Estimates, from a fitted model

# ML-estimated band gap energy [eV]; ML-estimated volume per atom [Å³ per atom]
V0.95Sc0.05O2 [P21/c] 0.64 10.30
Rb0.4K0.6Ga3O5 [P212121, orthorhombic] 4.40 14.16
Si0.8Sn0.2O2 6.05 12.83
Ba2 O7 Sb2 3.83 14.68
La0.38Bi1.62S3 0.87 25.2
P4 Zn1 1.12 18.55
Cu1 S3 Sr1 Y1 2.55 21.6
N2 Pt1 Zn1 1.10 11.49